Approximate values: calculated results with some random noise added.

Property: (2+/0) thermodynamic transition level above the valence band edge; system: the sulfur–magnesium complex (SO–MgSi) in low quartz (SiO$_{2}$); approximate HSE06 hybrid DFT value: 2.6 eV.
Entry for Cl migration by the vacancy mechanism in WSe2 (P63/mmc, bulk 2H, on Se's site, paired with a vacancy of Se, charge +1): approximate HSE06 hybrid DFT highest saddle-point energy for solute jumps = 3.16 eV.
For the E$_{c}$(ZrSeS) - E$_{c}$(WS$_{2}$) for ZrSeS/WS$_{2}$ bilayer, the approximate r2SCAN+rVV10 with HSE06 band edges value is -1.22 eV.
The approximate r2SCAN (Ansatz, relaxing) result for the segregation energy per defect of a Σ11(332) grain boundary in Mo with O in hole 2 and O in hole 3 and O for its roomy atom is -1.74 eV.
If you need the energy required to form a vacancy for vacancy-mediated vanadium diffusion on the platinum sublattice in fcc Pt (Fm-3m) (remark: In r2SCAN the guest polarises the host, so that the supercell has 14 Bohr magnetons at the lowest form, and 4 at the saddle), approximate r2SCAN meta-GGA gives about 0.35 eV.
If approximate r2SCAN with HSE06 band edges is used for an AgZn/GaN(0001) Schottky contact (remark: this method failed its lab check), the resulting electron Schottky barrier is about 1.5 eV.
For an Au/AlAs(001) Schottky contact (remark: this method failed a lab check: a barrier's change between two contacts on one III–V crystal; this method failed a lab check: a barrier's change between two nitrides or other such compounds on Si or Ge), the hole Schottky barrier expected from approximate r2SCAN with HSE06 band edges is 1.0 eV.
Applied to a Σ27(115) grain boundary in Cu with O at interstitial site 1, approximate r2SCAN (Ansatz, on a learned potential's structure, coarse mesh) gives the segregation energy per defect as about -0.29 eV.
